Output of a DFT surrogate for possibly hypothetical materials (not calculations):

## NaF(100) [Fm-3m]/C(0001) [P6_3/mmc] interface
ML-r²SCAN+rVV10 results
remark: this method failed a lab check
work of separation: 0.30 J/m2

## SrS(100) [Fm-3m]/BiOI(001) [P4/nmm] interface
ML-r²SCAN+rVV10 results
remark: this method failed a lab check
work of separation: 0.29 J/m2

## ZrTe(10-10) [P-6m2]/Sm(0001) [P6_3/mmc] interface
ML-r²SCAN+rVV10 results
remark: this method failed a lab check
work of separation: 1.93 J/m2

## YGa2(0001) [P6/mmm]/InN(11-20) [P6_3mc] interface
ML-r²SCAN+rVV10 results
remark: this method failed a lab check
work of separation: 3.01 J/m2